compound	space group	system	method	remark	result
CsRu(NH3)6(ClO4)2Cl2	R-3	-	ML-hybrid DFT (HSE06)	-	estimated bandgap 2.87 eV
Sn6TeO3S2	P4/mmm	-	ML-r2SCAN+rVV10	-	ωp 1.40 eV
silver tetrabromoaluminate	I-4, no. 82	Se substitutional on Br (Se_Br)	an ML model of the study of a defect (r2SCAN+rVV10, against HSE06's band edges)	further charges may be stable	energy of formation of the defect with the Fermi energy at the gap centre, in the growth limit that favours it 1.17 eV
a-Lu2O3/monolayer MoS2	-	-	ML-r2SCAN with hybrid band edges	a learned potential made the glass; this method failed a lab check	conduction-band offset ΔEc (Lu2O3 relative to MoS2) 3.18 eV